ML estimates for known or invented materials (not calculations):

1. ScGaS₃(100) (space group I4₁/amd): ML-r2SCAN+rVV10 γ_surf 0.54 J m-2
2. MnZnO₂ (space group Pmc2₁): ML-r2SCAN average linear thermal expansion coefficient at 300 K 3.7 ×10⁻⁶ K⁻¹